{"compound": "Nb12Al2In6Co8Ni3Rh", "space_group": "No. 12", "method": "ML-DFT-r2SCAN", "formation energy per atom [eV/atom]": -0.2}
{"compound": "C24H38N2O4", "space_group": "P-1", "method": "ML-r2SCAN+rVV10", "formation energy per atom [eV/atom]": -0.2}
{"compound": "Na3ScV2O8", "space_group": "I-42m", "method": "ML-r2SCAN+U", "formation energy per atom [eV/atom]": -2.7}
{"compound": "Sc4PtIn3 intermetallic", "space_group": "No. 123", "method": "ML-DFT-r2SCAN", "formation energy per atom [eV/atom]": -0.7}